ML-r²SCAN+rVV10 gives Sr$_{2}$Pd$_{3}$Bi$_{4}$ (#69) a predicted band-gap energy (incl. SOC) of 0.00 eV.